Estimated by a model fitted to DFT

estimated HSE06 gives a vacancy–Fe defect pair (Vac_Hf–Fe_Hf) in monoclinic HfO2 (P21/c) (remark: shallow levels aren't counted) an ε(−3/−4) − Ev of 2.4 eV.

ML-predicted r²SCAN gives Al-vacancy-assisted migration of Al-site C in corundum Al2O3 (R-3c) (charge state -2) a migration barrier of 2.54 eV.

ML-r²SCAN predicts that diffusion of interstitial Zr in 4H-SiC (P63mc) (charge state +2) has a migration barrier of 2.32 eV.

ML-predicted HSE06 gives a Ga–Cu defect pair (Ga_Ti–Cu_Ti) in rutile TiO2 (remark: shallow levels aren't counted) an ε(+1/0) − Ev of 0.23 eV.